ML-r2SCAN+rVV10 predicts that KYCdTe3 (Cmcm) has a vibrational free energy F_vib at T = 50 K of 16.9 meV atom⁻¹.
ML-r2SCAN+rVV10 predicts that Rb2Te2 (P-62m) has a vibrational free energy F_vib at T = 50 K of 10.2 meV atom⁻¹.